Machine-learning estimates, not calculations

At the estimated r2SCAN+rVV10 level, CsHgF3(110)/Li3Sb(100) shows a work of separation (WoS) of 2.05 J/m².